Rough figures, taken from calculations and perturbed at random

When Mn_i in the +2 charge state in ZrO2 (monoclinic, unpaired electrons: 3) is calculated with approximate r2SCAN (remark: If the spin changes on the way, to 5 unpaired electrons, the barrier in r2SCAN could be as low as 2.84 eV; If the spin changes on the way, to 5 unpaired electrons, the barrier in HSE06 could be as low as 2.46 eV), the long-range migration barrier (along [1 0 1]) is 2.99 eV.
When the -1 state of F_int in BeO (wurtzite) is calculated with approximate r2SCAN, the long-range migration barrier (within the (0 0 1) plane) is 0.54 eV.
We ran approximate r2SCAN on the +6 state of interstitially diffusing Mo in zircon, ZrSiO4 and found that its energy barrier for diffusion (excluding formation) (along [0 0 1]) is 1.59 eV.
When Ge migration by the interstitial mechanism in TiO2 (P42/mnm) (rutile, charge +4) is calculated with approximate HSE06 (remark: The test that the top is a first-order saddle didn't settle), the long-range migration barrier (along [0 0 1]) is 0.02 eV.